compound & symmetry & method & density [g/cm³] \\
\hline
YSc8Co6B4Pd4 & #12 & ML-r²SCAN & 6.29 \\